dimolybdenum nitride–silicon (110) interface, with interfacial Pt
functional: ML-r²SCAN with HSE06 band edges
remark: this method failed a lab check
ΦBn: 0.65 eV

MgSe/In0.0625Ga0.9375As0.4375Sb0.5625 on InP(001)
functional: ML-HSE06 with spin–orbit coupling
remark: this method failed a lab check
electron barrier from MgSe into In0.0625Ga0.9375As0.4375Sb0.5625: -0.51 eV

gallium (010) in contact with Ca-terminated orthorhombic perovskite-structured calcium titanate (010)
functional: ML-r²SCAN+rVV10 with HSE06 band edges
ΦBn: 0.67 eV

Re3Lu on a-ZrO2
functional: ML-r2SCAN
remark: a learned potential made the glass; this method failed a lab check
eWF: 3.66 eV

(001) Be3SeS2 surface in Immm, from the bulk band edges
functional: ML-HSE06
IP: 6.30 eV

Ca3Rh7Zn2 in R-3m
functional: ML-r2SCAN
ωp: 3.17 eV

junction between potassium metaantimonate and PbSn0.25Ti0.75O3 on SrTiO3(001)
functional: an ML model of a dielectric-dependent hybrid with spin–orbit coupling
remark: this method failed a lab check
electron barrier from KSbO3 into PbSn0.25Ti0.75O3: 2.50 eV

gallium telluride monolayer/cadmium (0001)
functional: ML-r²SCAN+rVV10 with HSE06 band edges
remark: this method failed a lab check
ΦBn: 0.36 eV